Estimates, from a fitted model

# ML-estimated melting point [K]
Te8Ir3, 1440
HgSn, 426
Nb7Ir, 2253
AgRhSnS4, 1224
HfRu2 (Fd-3m), 2342
Cs2MoF6, 901
Na8O6Zr, 1468
LiAg3Pt4, 1501
BiSb, 687
CsAs7, 755
CrGe2, 1200
HfTi2, 1864
Li3Tb, 592
Eu2Co3, 1097
EuSBr (Pmmn), 1276
CoSi3, 1274
CoNiSe, 1175
Na8TiO6, 1259
CuY2(SiO4)2, 1898
K2MoI6 (No. 7), 737
W2Mo3 (No. 139), 2948
As2Pb, 875
AgRe5Al3Zn, 1929
Cs2ZnGeS4, 1123